TiO2(110) (brookite structure)/Sb(0001) interface / ML-r2SCAN+rVV10 with HSE06 band edges / Schottky barrier height for electrons 0.55 eV
magnesium zinc phosphide (MgZn2P2) in P-3m1, No. 164 / ML-r²SCAN / CBM effective mass 0.28 m_e